Learned estimates of DFT results for possibly hypothetical materials (not simulated directly):

* Nb5Ca4P4 (I4/m): ML-r²SCAN bulk modulus 92 GPa
* CeFe6Ga6 (Immm): ML-r²SCAN energy of formation -0.25 eV per atom
* Ag2HgGeSeS3 (Cm): ML-r2SCANh predicted band gap 1.00 eV
* amorphous Sc72Ti28 oxide: ML-r2SCAN with HSE06's shift (remark: a learned potential made the glass; this method failed a lab check) predicted Tauc gap 4.49 eV
* AgGe12Si16As3 (P1), point defect As_Si: ML-r2SCAN with HSE06 band edges (remark: further charges may be stable) transition level above valence band (+1/0) 0.62 eV
* monolayer SnS2/Ru (10-10) interface: ML-r2SCAN+rVV10 unrelaxed work of separation 7.22 J/m²
* CuPdNiGa (Pmmm): ML-r²SCAN energy of formation -0.34 eV per atom
* LiMn3 (Pnma): ML-r2SCAN, quasi-harmonic to first order mean linear thermal expansion at 300 K by r2SCAN 22.0 10⁻⁶/K